Surrogate-model predictions

4H-SiC (space group P63mc), O on C's site next to interstitial Na by estimated DFT-HSE06 -> binding energy E_b (O_C^{+2} + Na_i^{+1} ⇌ (O_C–Na_i)^{+3}, positive means attraction) -0.95 eV
HfZrO4 (space group Pc), Mn on Zr's site next to a vacancy of O, an ordered alloy by surrogate DFT-HSE06 -> binding energy E_b (Mn_Zr^{-2} + Vac_O^{+2} ⇌ (Mn_Zr–Vac_O)^{0}, positive means attraction) 1.54 eV
wurtzite GaN (space group P63mc), Hf on Ga's site next to Li on Ga's site by surrogate DFT-HSE06 -> binding energy E_b (Hf_Ga^{+1} + Li_Ga^{-2} ⇌ (Hf_Ga–Li_Ga)^{-1}, positive means attraction) 1.19 eV
β-Ga2O3, Ga–F defect pair (Ga_i–F_i) by ML-predicted DFT-HSE06 -> binding energy E_b (neutral pair from neutral constituents, positive means attraction) 3.68 eV